Formula; Theory; Remark; Formation energy [eV/atom]
melt-quenched amorphous (MgO)0.78(Al2O3)0.13(TiO2)0.09; ML-r2SCAN meta-GGA; a learned potential made the glass; -2.91
melt-quenched amorphous (Ga2O3)0.61(La2O3)0.32(Ta2O5)0.07; ML-r2SCAN meta-GGA; a learned potential made the glass; -2.77
melt-quenched amorphous Ga7Si17Se60S16 (at.%); ML-r2SCAN+D3; a learned potential made the glass; -0.30
melt-quenched amorphous As13Se7S80 (at.%); ML-r2SCAN+D3; a learned potential made the glass; 0.03
melt-quenched amorphous Ge13Si4Te73Se10 (at.%); ML-r2SCAN+D3; a learned potential made the glass; 0.05
amorphous Al51Si49 oxynitride with 18% N; ML-r2SCAN meta-GGA; a learned potential made the glass; -2.62
amorphous As52Y26Ta22 oxide; ML-r2SCAN meta-GGA; a learned potential made the glass; -2.62
amorphous Ge33Sb8Se59; ML-r2SCAN+D3; a learned potential made the glass; -0.17
amorphous Ge26As10Te51Se13; ML-r2SCAN+D3; a learned potential made the glass; 0.03
melt-quenched amorphous (SiO2)0.475(MgO)0.395(Al2O3)0.13; ML-r2SCAN meta-GGA; a learned potential made the glass; -2.97
melt-quenched amorphous Y0.49Si0.47Al0.04O1.487N0.165; ML-r2SCAN meta-GGA; a learned potential made the glass; -3.18
melt-quenched amorphous Si0.63Sc0.37O1.581N0.156; ML-r2SCAN meta-GGA; a learned potential made the glass; -2.98